Estimates from a network trained on simulations (not calculations):

compound  space group  system  functional  four phonon percent of heat carrying phonons scattering
RhErSr$_{3}$O$_{6}$  #167  T = 300 K  ML-r2SCAN meta-GGA  4.54
HgB$_{4}$O$_{7}$ (mercury tetraborate)  #31  T = 300 K  ML-r2SCAN meta-GGA  8.9
Cr$_{2}$MnNiO$_{6}$  #146  T = 300 K  ML-r²SCAN+U  2.34
PdSi2O6  P42/mnm  at 300 K  ML-r²SCAN+U  2.12
CaMg$_{2}$N$_{2}$ (calcium magnesium nitride)  #164  T = 300 K  ML-r2SCAN meta-GGA  6.6
CrPS$_{3}$  #62  T = 300 K  ML-r²SCAN+rVV10  7.5
SrGa4O7  Pmn21  at 300 K  ML-r2SCAN meta-GGA  18.8
Ca3AlAs3  Cmce  at 300 K  ML-r²SCAN+rVV10  6.8